Rough figures, taken from calculations and perturbed at random.

Modelling Cd substituting for Ga or In at the In0.25Ga0.75As/GaAs(001) interface (1.56·10¹⁴ at./cm²) with approximate r2SCAN, one finds that the energy of segregation to the interface from within In0.25Ga0.75As is 0.2 eV.
In this work, the association energy for (S_C–Ti_Si) (q = +1) formed from S_C (q = +1) + Ti_Si (q = 0) (energy released on pairing) for C-site S complexed with Si-site Ti in 4H-SiC at the approximate HSE06 level is 1.68 eV.
At the approximate HSE06 level, the site energy inside Si0.5Ge0.5 with respect to that inside Ge for indium replacing germanium or silicon at the interface of Si0.5Ge0.5 grown on (001)-oriented germanium (1.55·10¹⁴ at./cm²) (remark: the alloy is an ordered stand-in) is 0.3 eV.
Evaluating the barrier height for holes going from SrHf0.5Ge0.5O3 to PbZr0.5Ti0.5O3 for the SrHf0.5Ge0.5O3–PbZr0.5Ti0.5O3 heterointerface, coherently strained to (001)-oriented SrHf0.5Ge0.5O3 with approximate dielectric-dependent hybrid+SOC gives about -1.26 eV.
In approximate r2SCAN, the formation energy ΔE_f per vacancy associated with Cr migration by the vacancy mechanism in Ti (P63/mmc, hcp, on Ti's site, paired with a vacancy of Ti) is 2.12 eV.
For a selenium divacancy in 2H-WSe2, the energy of the lowest-lying structure found with net charge 0 and pair distance 4.93 Å, referenced to the closest pair expected from approximate r2SCAN is about 0.68 eV.
For reference, the approximate r2SCAN E(Si site, bulk Si0.5Ge0.5) − E(main interface site) for phosphorus substituted for germanium or silicon at the interface of Si0.5Ge0.5 grown on Si(111) (1.95·10¹⁴ at./cm²) (remark: the alloy is an ordered stand-in) is 0.17 eV.
We report the approximate r2SCAN formation energy ΔE_f per vacancy for the Mg–vacancy pair moving on the Ti sublattice in Ti (P6_3/mmc, hcp) as 2.48 eV.
